A fitted model's guesses for known or invented materials (not calculations).

Calculations on As_Ga in tetragonal ordered GaSb0.5As0.5 [I-42d, no. 122] (defect formation energy minimized over growth conditions) with ML-r²SCAN+rVV10 with HSE06 band edges (remark: further charges may be stable) yield an E_f(q = +1, EF = E_VBM) of 1.67 eV.